Estimated by a model fitted to DFT

- hexagonal Ti2InN (0001) deposited on fcc Cu (100): ML-predicted r²SCAN+rVV10 work of separation 4.51 J/m²
- cubic V3Sb (111) deposited on tetragonal Ti5Si4 (100): ML-predicted r²SCAN+rVV10 work of separation 4.34 J/m²
- P-4m2 AlGaAs2(100) [zincblende (110)] on I-42m Cu2CdSnS4(001): ML-predicted r²SCAN+rVV10 work of separation 0.54 J/m²
- Pnma SrNbO3(010) on Fm-3m Rh2P(110): ML-predicted r²SCAN+rVV10 work of separation 2.23 J/m²
- P4/nmm BiOF(001) on P-3m1 ZrS2(0001): ML-predicted r²SCAN+rVV10 work of separation 0.29 J/m²
- hexagonal Zr5Si3 (10-10) deposited on Heusler Co2MnGe (110): ML-predicted r²SCAN+rVV10 work of separation 3.93 J/m²
- V (110) on VC (001): ML-predicted r²SCAN+rVV10 (remark: this method has passed no lab check, and failed one on pairs that react) work of separation 4.83 J/m²
- trigonal ZrTe2 (0001) deposited on trigonal SnSe2 (0001): ML-predicted r²SCAN+rVV10 (remark: this method failed a lab check: work of separation) work of separation 0.32 J/m²
- cubic HoTl (110) deposited on rhombohedral RbNdO2 (0001): ML-predicted r²SCAN+rVV10 (remark: this method failed a lab check: work of separation) work of separation 0.43 J/m²
- L21 Co2FeAl (100) deposited on tetragonal ZrAl3 (001): ML-predicted r²SCAN+rVV10 work of separation 5.6 J/m²
- Td-WTe2 (001) deposited on hexagonal Pt2Si3 (0001): ML-predicted r²SCAN+rVV10 work of separation 0.8 J/m²
- Fm-3m La(100) on F-43m GaAs(110): ML-predicted r²SCAN+rVV10 (remark: this method failed a lab check: work of separation) work of separation 2.13 J/m²
- Pb (001) on PtSi (210): ML-predicted r²SCAN+rVV10 (remark: this method has passed no lab check, and failed one on pairs that react) work of separation 1.37 J/m²
- rhombohedral Ni3S2 (01-12) deposited on cubic Mo3Ga (110): ML-predicted r²SCAN+rVV10 work of separation 4.41 J/m²
- orthorhombic HfSi (001) deposited on α-Ti2Se (100): ML-predicted r²SCAN+rVV10 work of separation 2.77 J/m²
- orthorhombic GeAsSe (001) deposited on orthorhombic antiperovskite Sr3SiO (010): ML-predicted r²SCAN+rVV10 work of separation 0.75 J/m²
- cubic Mg2Sn (111) deposited on rhombohedral BaSiF6 (11-20): ML-predicted r²SCAN+rVV10 work of separation 0.48 J/m²
- cubic Cu3NbS4 (100) deposited on hexagonal TlInS2 (10-10): ML-predicted r²SCAN+rVV10 work of separation 0.71 J/m²
- Fd-3m HfMo2(110) on Cmcm ScGe(001): ML-predicted r²SCAN+rVV10 work of separation 3.64 J/m²
- hexagonal TaS2 (0001) deposited on rhombohedral Pt2Te3 (0001): ML-predicted r²SCAN+rVV10 work of separation 0.38 J/m²
- cubic YPt3 (100) deposited on L12 HfIr3 (100): ML-predicted r²SCAN+rVV10 work of separation 6.47 J/m²
- P42/mnm RuO2(100) on P4/nmm PaAs2(001): ML-predicted r²SCAN+rVV10 work of separation 2.96 J/m²
- orthorhombic OsP2 (010) deposited on cubic NaBr (100): ML-predicted r²SCAN+rVV10 work of separation 0.27 J/m²
- Pnnm NiSb2(010) on Cmc21 Bi2SiO5(110): ML-predicted r²SCAN+rVV10 (remark: this method failed a lab check: work of separation) work of separation 0.84 J/m²
- cubic SrO (100) deposited on cubic SrCl2 (111): ML-predicted r²SCAN+rVV10 work of separation 0.26 J/m²
- hexagonal MnTe (10-10) deposited on orthorhombic SrH2 (011): ML-predicted r²SCAN+rVV10 work of separation 1.05 J/m²
- V (110) on GaPO4 (01−12): ML-predicted r²SCAN+rVV10 (remark: this method failed a lab check: a work of adhesion's change between two substrates) work of separation 2.43 J/m²
- cubic ScSe (100) deposited on tetragonal CoSn2 (110): ML-predicted r²SCAN+rVV10 work of separation 1.21 J/m²
- Pnma NiGe(101) on Pnma Ca2SiO4(100): ML-predicted r²SCAN+rVV10 (remark: this method failed a lab check: work of separation) work of separation 0.76 J/m²
- P-31m Ta2N(10-10) on Pm-3m LaPb3(110): ML-predicted r²SCAN+rVV10 work of separation 2.23 J/m²
- bcc W (100) deposited on pyrite-type PdAs2 (100): ML-predicted r²SCAN+rVV10 work of separation 3.77 J/m²
- Ir (111) on SnO2 (101): ML-predicted r²SCAN+rVV10 (remark: this method failed a lab check: a work of adhesion's change between two substrates) work of separation 2.04 J/m²